Within ML-r²SCAN, BaSrZr3O8 (Pm) is found to have a total IR intensity of 17341 km/mol.

tetragonal PtIn2Se5 (I41/amd) was studied in ML-r2SCAN+rVV10 and r2SCAN, where its total IR intensity equals 1103 km/mol.

Within ML-r²SCAN, orthorhombic Lu2WO6 (P212121) is found to have a total IR intensity of 9552 km/mol.

Within ML-r²SCAN, triclinic Ba2Mg7F18 (P-1) is found to have a total IR intensity of 6609 km/mol.

Within ML-r2SCAN and HSE06, triclinic Ag3Zr2F14 (P-1) is found to have a total IR intensity of 7786 km/mol.

cubic Sr6PdO8 (Fm-3m) was studied in ML-r²SCAN, where its total IR intensity equals 8304 km/mol.

Within ML-PBEsol+U, CuSO4·H2O (P-1) is found to have a total IR intensity of 7674 km/mol.

Within ML-r²SCAN, triclinic ZnAl2Se3Te (P1) is found to have a total IR intensity of 2031 km/mol.

Within ML-PBEsol+U, rhombohedral Ba3PbIrO6 (R-3c) is found to have a total IR intensity of 8255 km/mol.

orthorhombic Sr3P4 (Fdd2) was studied in ML-r2SCAN+rVV10 and r2SCAN, where its total IR intensity equals 2170 km/mol.

Mg3GaAs3 (Pnma) was studied in ML-r²SCAN, where its total IR intensity equals 3352 km/mol.

BaGeTe6 (P-1) was studied in ML-r2SCAN+rVV10 and r2SCAN, where its total IR intensity equals 1279 km/mol.

Within ML-r2SCAN+rVV10 and r2SCAN, ScCl3 (P63/m) is found to have a total IR intensity of 1232 km/mol.

Within ML-r2SCAN+rVV10 and r2SCAN, monoclinic Pd2SnO6 (C2/m) is found to have a total IR intensity of 5890 km/mol.

Within ML-r²SCAN, trigonal Ra3Ga2Ge4O14 (P321) is found to have a total IR intensity of 14134 km/mol.

monoclinic C10H24GeTa2NaO5 (C2) was studied in ML-r2SCAN+rVV10 and r2SCAN, where its total IR intensity equals 5438 km/mol.

CsSi2 (P21/c) was studied in ML-r²SCAN, where its total IR intensity equals 207 km/mol.

Within ML-r²SCAN, monoclinic Ga4RhO8 (C2/m) is found to have a total IR intensity of 9617 km/mol.

perovskite gadolinium indate was studied in ML-r²SCAN, where its total IR intensity equals 3875 km/mol.

tetragonal Hf2ZrTe6O3 (I4/m) was studied in ML-r2SCAN+rVV10 and r2SCAN, where its total IR intensity equals 9138 km/mol.

Within ML-r2SCAN and HSE06, monoclinic YCu8Ga7O16 (C2/m) is found to have a total IR intensity of 12961 km/mol.

Within ML-r2SCAN+rVV10 and r2SCAN, Ag2CdZrS4 (I-42m) is found to have a total IR intensity of 2396 km/mol.

Within ML-r2SCAN+rVV10 and r2SCAN, KNa4Y2GaCl12 (R3) is found to have a total IR intensity of 3280 km/mol.

triclinic TiNiRu2CO9 (P-1) was studied in ML-PBEsol+U, where its total IR intensity equals 20021 km/mol.

Within ML-r2SCAN+rVV10 and HSE06, monoclinic Y2Br2Cl (C2/m) is found to have a total IR intensity of 631 km/mol.

rhombohedral ZrNb(PO4)3 (R3c) was studied in ML-r²SCAN, where its total IR intensity equals 26981 km/mol.

rhombohedral Ca7Nb8Al2O24F12 (R-3m) was studied in ML-r²SCAN, where its total IR intensity equals 40064 km/mol.

cubic Rb2KGdCl6 (Fm-3m) was studied in ML-r2SCAN+rVV10 and r2SCAN, where its total IR intensity equals 1246 km/mol.

triclinic EuLaO3 (P-1) was studied in ML-PBEsol+U, where its total IR intensity equals 4621 km/mol.

Within ML-r²SCAN, hexagonal Al2In7AuO15 (P63/mmc) is found to have a total IR intensity of 17126 km/mol.

Within ML-r2SCAN+rVV10 and r2SCAN, triclinic KNaZn3Br3Cl6 (P-1) is found to have a total IR intensity of 1449 km/mol.

tetragonal Sn5O8 (P42/m) was studied in ML-r²SCAN, where its total IR intensity equals 11098 km/mol.